{"compound": "C₂TaU", "space_group": "Pnma", "method": "ML-r2SCAN, quasi-harmonic to first order", "average linear CTE at 300 K (r2SCAN) [10⁻⁶/K]": 5}
{"compound": "ordered Sr₀.₈Ca₀.₂O", "space_group": "I4/m", "system": "Na_Ca center, at the chemical potential limit most favorable to the defect", "method": "ML-r2SCAN with HSE06 band edges", "remark": "further charges may be stable", "formation energy for EF in the middle of the band gap [eV]": -0.7}